Surrogate-model predictions

With ML-estimated r²SCAN+rVV10, we obtain for the Ag(100) [Fm-3m]/MgTa2O6(100) [P42/mnm] interface (remark: this method failed a lab check: work of separation) a work of separation of 0.6 J/m².

With ML-estimated r²SCAN+rVV10, we obtain for the MnPd(001) [P4/mmm]/GeTe(100) [Fm-3m] interface (remark: this method failed a lab check: work of separation) a work of separation of 2.4 J/m².

With ML-estimated r²SCAN+rVV10, we obtain for Sr(001) on a Ta-terminated Ta2N(0001) substrate (remark: this method has passed no lab check, and failed one on pairs that react) a work of separation of 1.8 J/m².

With ML-estimated r²SCAN+rVV10, we obtain for the NiB(010) [Cmcm]/GaAs(100) [F-43m] interface (remark: this method failed a lab check: work of separation) a work of separation of 1.5 J/m².

With ML-estimated r²SCAN+rVV10, we obtain for the YB6(110) [Pm-3m]/Co2FeAl(110) [Fm-3m] interface a work of separation of 3.7 J/m².

With ML-estimated r²SCAN+rVV10, we obtain for the LaRu2(110) [Fd-3m]/PbTiO3(100) [P4mm] interface (remark: this method failed a lab check: work of separation) a work of separation of 2.2 J/m².

Calculations on Cmc21 Si2N2O(100) on Fm-3m K2Se(111) with ML-estimated r²SCAN+rVV10 yield a work of separation of 0.9 J/m².

With ML-estimated r²SCAN+rVV10, we obtain for P63/mmc K3P(0001) on Pm-3m Ca3SnO(110) a work of separation of 0.7 J/m².

With ML-estimated r²SCAN+rVV10, we obtain for the Al(111) [Fm-3m]/TaIr3(110) [Pm-3m] interface a work of separation of 5.1 J/m².

Calculations on the NbIr(100) [P4/mmm]/Ag(111) [Fm-3m] interface with ML-estimated r²SCAN+rVV10 yield a work of separation of 2.9 J/m².

Calculations on Hf(0001) on a LaOBr(001) substrate with ML-estimated r²SCAN+rVV10 (remark: this method failed a lab check: a work of adhesion's change between two substrates) yield a work of separation of 0.6 J/m².

Calculations on Fm-3m Th(100) on Fm-3m LaTe(100) with ML-estimated r²SCAN+rVV10 yield a work of separation of 1.2 J/m².

Calculations on the NbGe2(10-10) [P6222]/Co(10-10) [P63/mmc] interface with ML-estimated r²SCAN+rVV10 yield a work of separation of 3.3 J/m².

Calculations on the TiAl3(101) [I4/mmm]/CdAs2(110) [I4122] interface with ML-estimated r²SCAN+rVV10 (remark: this method failed a lab check: work of separation) yield a work of separation of 1.9 J/m².

With ML-estimated r²SCAN+rVV10, we obtain for the TiGa3(112) [I4/mmm]/YGa2(10-11) [P6/mmm] interface a work of separation of 2.2 J/m².

With ML-estimated r²SCAN+rVV10, we obtain for Rh(111) on a LiTaO3(11−20) substrate (remark: this method failed a lab check: a work of adhesion's change between two substrates) a work of separation of 1.3 J/m².

With ML-estimated r²SCAN+rVV10, we obtain for the LaRh2(100) [Fd-3m]/AgGaS2(101) [I-42d] interface (remark: this method failed a lab check: work of separation) a work of separation of 2.4 J/m².

Calculations on the TaB2(0001) [P6/mmm]/BiTi8O7(010) [Cmmm] interface with ML-estimated r²SCAN+rVV10 yield a work of separation of 3.6 J/m².

With ML-estimated r²SCAN+rVV10, we obtain for the HoRh(110) [Pm-3m]/AlGaAs2(112) [P-4m2] [zincblende (110)] interface (remark: this method failed a lab check: work of separation) a work of separation of 2.1 J/m².

Calculations on the W(100) [Im-3m]/AlP(110) [F-43m] interface with ML-estimated r²SCAN+rVV10 (remark: this method failed a lab check: work of separation) yield a work of separation of 3.5 J/m².

Calculations on the Ni2In3(10-10) [P-3m1]/PtSb(10-10) [P63/mmc] interface with ML-estimated r²SCAN+rVV10 yield a work of separation of 2.5 J/m².

With ML-estimated r²SCAN+rVV10, we obtain for the Mg(10-10) [P63/mmc]/MoP(10-10) [P-6m2] interface a work of separation of 2.2 J/m².

Calculations on the Mg(10-10) [P63/mmc]/Cr5B3(112) [I4/mcm] interface with ML-estimated r²SCAN+rVV10 yield a work of separation of 2.9 J/m².

With ML-estimated r²SCAN+rVV10, we obtain for the BaCu2O2(001) [I41/amd]/ThOTe(001) [P4/nmm] interface a work of separation of 0.7 J/m².